Estimates, from a fitted model

# ML-estimated optical dielectric constant; ML-estimated formation enthalpy [eV/atom]
Ta₂Be₃Ag₂S₉ | 6.9 -0.9
ZrPCl [No. 166] | 7.2 -1.7
V₂Co₃GeO₁₀ | 4.3 -1.9
CuF (cuprous fluoride) | 3.4 -1.2
VKHgO₄ [No. 5] | 3.7 -1.9
MgCuS₂ | 6.9 -0.9
Fe₂PdO₄ [No. 62] | 6.9 -1.4
Al0.64In0.13Ga0.184B0.046N | 4.6 -1.2
Nb₁₂Sn₃As₂Se₂₇ | 15 -0.8
Sr₃Ba₄N₂F₈ | 2.9 -3.2
Fe₀.₅₇₀₄Ni₀.₃₄₉₆O | 5.3 -1.5
SrHg₃Ti₄O₁₂ | 6.0 -2.5
ICl₅ (iodine pentachloride) | 4.1 -0.32
CaS0.02Se0.98 | 4.9 -2.3
Gd₀.₀₈Lu₀.₉₂F₃ | 2.3 -4.4
Be3Cd5Se7S | 5.8 -0.77
BaLi0.8Na0.2P | 7.6 -1.0
Al₀.₆₁In₀.₃₉N | 4.8 -1.0
NdSeI [No. 62] | 5.6 -2.0
SbP0.4Cl0.6 | 10 -0.34
Cu₂ZnSnS₁.₃Se₂.₇ | 8 -0.52
Be₀.₉₆Zn₀.₀₄As₂ | 10 -0.24
Al₂FeS₄ | 5.9 -1.2
La₂Re₂O₇ | 6.2 -2.7